AuIn<sub>2</sub> (111) contact to HfS<sub>2</sub> monolayer by ML-r²SCAN+rVV10 => work of adhesion W<sub>adh</sub> for rigid separation 0.50 J/m^2
Mg<sub>2</sub>VW(110) in Fm-3m, no. 225 by ML-DFT-r2SCAN => workfunction 4.05 eV
amorphous Sc0.8Nd0.2O1.29N0.14 on monolayer WSe2 by ML-r²SCAN with hybrid band edges (remark: a learned potential made the glass; this method failed a lab check; 4f levels left out) => conduction band offset E<sub>c</sub>(Sc<sub>0.8</sub>Nd<sub>0.2</sub>O<sub>1.29</sub>N<sub>0.14</sub>) − E<sub>c</sub>(WSe<sub>2</sub>) 2.42 eV
YbO_x-inserted amorphous SiO<sub>2</sub>/HfO<sub>2</sub> by ML-DFT-r2SCAN (remark: a learned potential made the glass; this method failed a lab check; the HfO2 is largely crystalline) => ΔV<sub>T</sub> -0.253 V
GdYTa2Ti2S6O6 in P-1 by ML-DFT-r2SCAN => high-frequency dielectric constant ε<sub>∞</sub> (r2SCAN) 7.64
Be<sub>3</sub>O<sub>4</sub>Sr(0001) in P-62c, no. 190 by ML-DFT-r2SCAN => ionisation energy 4.85 eV
Pb (111) contact to MoSe<sub>2</sub> monolayer by ML-r²SCAN+rVV10 with HSE06 band edges (remark: this method failed a lab check) => n-type Schottky barrier 0.48 eV
a-Al<sub>0.8</sub>Be<sub>0.2</sub>O<sub>1.4</sub>/MoTe<sub>2</sub> monolayer interface by ML-r²SCAN with hybrid band edges (remark: a learned potential made the glass; this method failed a lab check) => conduction band offset E<sub>c</sub>(Al<sub>0.8</sub>Be<sub>0.2</sub>O<sub>1.4</sub>) − E<sub>c</sub>(MoTe<sub>2</sub>) 1.83 eV
Ag<sub>2</sub>Pd<sub>7</sub>ScY<sub>7</sub>Zn<sub>15</sub> in Pmn2<sub>1</sub>, no. 31 by ML-DFT-r2SCAN => ΔE<sub>f</sub> -0.57 eV/atom
Lu<sub>2</sub>RhTl(110) in P4/mmm, no. 123 by ML-DFT-r2SCAN => surface formation energy 1.06 J/m^2
PaN (110)/Ca<sub>3</sub>PN (110) junction by ML-r²SCAN+rVV10 (remark: this method failed a lab check) => separation work 1.41 J/m^2
TaN (10-10) (P-62m)/SrHfO<sub>3</sub> (001) junction by ML-r²SCAN+rVV10 (remark: this method failed a lab check) => separation work 2.84 J/m^2
P42/mnm ZnSb2O6(100) on Cmcm InBr(110) by ML-r²SCAN+rVV10 with HSE06 band edges => valence band offset E<sub>v</sub>(ZnSb<sub>2</sub>O<sub>6</sub>) − E<sub>v</sub>(InBr) -3.20 eV
N<sub>4</sub>O<sub>4</sub>Si<sub>5</sub> in Pmc2<sub>1</sub>, no. 26 by ML-DFT-r2SCAN => bulk modulus K 146 GPa
CaO<sub>2</sub> (calcium peroxide) in C2/c, no. 15, interstitial hydrogen by ML-DFT-HSE06 (remark: further charges may be stable) => acceptor ionization energy (-/0) 1.39 eV
GeNa<sub>2</sub>Pt<sub>3</sub> in R-3m, no. 166 by ML-DFT-r2SCAN (remark: without LO-TO splitting) => highest optical phonon frequency at Γ 252 1/cm
film of Ir (001) on TaN-ended Ta<sub>2</sub>N (10−11) (ε-Fe2N structure) by ML-r²SCAN+rVV10 (remark: this method failed a lab check) => ideal work of separation (W<sub>sep</sub>) 4.43 J/m^2
Ge/Si0.125Ge0.875 on GaAs(001) by ML-HSE06 + SOC (remark: this method failed a lab check) => valence band offset E<sub>v</sub>(Ge) − E<sub>v</sub>(Si<sub>0.125</sub>Ge<sub>0.875</sub>) 0.10 eV
AgInZnZr in Pmmm, no. 47 by ML-DFT-r2SCAN (remark: without LO-TO splitting) => highest optical phonon frequency at Γ 207 1/cm
Bi3IrSe4Cl4O12 in Pnma by ML-r²SCAN and r²SCAN+rVV10 => electronic contribution to the dielectric constant 4.62
MoN<sub>5</sub>W<sub>2</sub> in Pc, no. 7 by ML-DFT-r2SCAN => bulk modulus K 321 GPa
Cu<sub>3</sub>Ni<sub>6</sub>Zn(101) in P2<sub>1</sub>/m, no. 11 by ML-DFT-r2SCAN => workfunction 4.67 eV
MoO<sub>3</sub>Y in P2/c, no. 13 by ML-DFT-r2SCAN => ΔE<sub>f</sub> -2.86 eV/atom
Hf<sub>3</sub>I<sub>24</sub>Np<sub>2</sub>Zr in C2, no. 5 by ML-DFT-r2SCAN => electron effective mass m* 13.4 m_0